A fitted model's guesses for known or invented materials (not simulated directly):

According to ML-r2SCAN+rVV10, GdScF6 (C2) has a formation energy per atom of -3.92 eV per atom. According to ML-r²SCAN, Sc2Au4ZnAl (R-3m) has a formation energy per atom of -0.66 eV per atom. According to ML-HSE, Ag6MoTiS8 (#115) has an estimated E_g of 1.63 eV. According to ML-DD-RSH-CAM with spin-orbit coupling, ZnGeSiBa3 (#9) has an estimated E_g of 0.44 eV.